Surrogate-model predictions

At the surrogate r2SCAN+rVV10 level, TiIr$_3$(110)/YIr$_2$(111) shows a W$_{sep}$ of 4.6 J m-2.
At the surrogate r2SCAN+rVV10 level, HfB$_2$(0001)/SrCu$_2$O$_2$(100) (remark: this method failed a lab check: work of separation) shows a W$_{sep}$ of 2.8 J m-2.
At the surrogate r2SCAN+rVV10 level, LaMg$_2$(100)/Mg$_3$NF$_3$(100) (remark: this method failed a lab check: work of separation) shows a W$_{sep}$ of 1.1 J m-2.
According to surrogate r2SCAN+rVV10, Cu(100)/ThTe(111) has a W$_{sep}$ of 2.4 J m-2.